Estimates for ideal, clean interfaces

| compound | functional | remark | work of separation per unit area [J m⁻²] |
|---|---|---|---|
| Fm-3m Pt(100) on P21/c Bi2O3(010) | ML-predicted r2SCAN+rVV10 | this method failed a lab check: work of separation | 1.1 |
| BiAlO₃(11-20) covered by PbSe(110) | ML-predicted r2SCAN+rVV10 | - | 0.73 |
| LiCl(100) covered by TaB₂(0001) | ML-predicted r2SCAN+rVV10 | this method failed a lab check: work of separation | 0.37 |
| ZrAl₃(001) covered by Pb(100) | ML-predicted r2SCAN+rVV10 | - | 1.37 |
| P21212 Pd7Se4(010) on I41/a CaZnF4(001) | ML-predicted r2SCAN+rVV10 | this method failed a lab check: work of separation | 0.42 |
| δ-NbN(100) covered by Mg(0001) | ML-predicted r2SCAN+rVV10 | - | 1.36 |
| Im-3m Cs(110) on Cmce BaSiN2(010) | ML-predicted r2SCAN+rVV10 | this method failed a lab check: work of separation | 0.26 |
| tetragonal GeO₂(110) covered by TiPtSn(110) | ML-predicted r2SCAN+rVV10 | - | 1.88 |